Machine-learning estimates, not calculations

## cubic CSi in F-43m, cubic, migration of the O_C–V_C pair, 3C, q=-1
ML-HSE06 results
migration barrier: 3.97 eV

## baddeleyite-type HfO2, N_O-Mn_i pair
surrogate HSE06 results
binding energy Eb (neutral pair from neutral constituents, > 0 is attractive): 2.73 eV